# Neural-network predictions for real and hypothetical materials (not first-principles results)

CuNiCa$_{2}$P (space group #25) by ML-r2SCAN => Drude plasma energy (maximum over directions) 4.5 eV
stannite silver zinc tin sulfide (001) covered by fcc platinum(100), lattice match 2 by ML-r²SCAN+rVV10 => smallest cross-interface atomic separation 2.4 Å
SrCs$_{2}$GeBr$_{6}$ (space group #225) by ML-r²SCAN+rVV10 => predicted energy gap including spin-orbit interaction 3.5 eV
AlAuCuSc (space group #187) by ML-r2SCAN => interband part of Im ε(ω) at a photon energy of 0.5 eV 45
CuRhYLa (space group #38) by ML-r2SCAN => elastic tensor component C$_{66}$ 28 GPa
InZr2O4N (space group P21) by ML-r2SCAN => cohesive energy 6.5 eV per atom
Bi$_{4}$CuLu$_{2}$O$_{10}$ (space group #14) by ML-r2SCAN => log-log slope of magnetic moment versus volume 0.1
RuNi$_{2}$Mg$_{6}$ (space group #71) by ML-r2SCAN => interband part of Im ε(ω) at a photon energy of 1.5 eV 24